Estimated by a model fitted to DFT

When the La–N complex (La_Hf–Nᵢ) in monoclinic HfO₂ (P2₁/c) is calculated with estimated HSE (remark: shallow levels aren't counted), the trap level Et − Ev (+/0) is 2.13 eV.
We ran ML-predicted HSE on the Sn–Zr complex (Sn_Al–Zr_Al) in α-Al₂O₃ (R3̄c) (remark: shallow levels aren't counted) and found that its trap level Et − Ev (-/2-) is 7.46 eV.
When the Ag–O complex (Ag_Si–Oᵢ) in 4H-SiC is calculated with ML-predicted HSE, the binding energy Eb (> 0 is attractive) for Ag_Si[2-] + Oᵢ[0] -> (Ag_Si-Oᵢ)[2-] is 0.74 eV.